crystal  symmetry  theory  B_0 [GPa]
YHfGe  P4/nmm  ML-DFT (LDA)  99
hexagonal Mg3Se4  P63/m, #176  ML-DFT-PBEsol  43.8
rhombohedral InAlO2  R-3m, #166  ML-r2SCAN+rVV10  174
monoclinic NbSeF3  C2, #5  ML-r2SCAN+rVV10  22.4
orthorhombic Cs10P2Se3  Cmmm, #65  ML-DFT-r2SCAN  12.3
monoclinic B2Ga3AlAs6  Pc, #7  ML-r2SCAN+rVV10  90
orthorhombic Ti3TaC4  Cmmm, #65  ML-DFT-r2SCAN  285
tetragonal CsSc3Rh2Sn  I4/mmm, #139  ML-DFT-r2SCAN  32.9